* CaNi₂ intermetallic in #194: ML-r2SCAN C13 64 GPa
* FeRh₁₀W intermetallic in #2: ML-r2SCAN mean interband ε″ (800–2500 nm) 94.5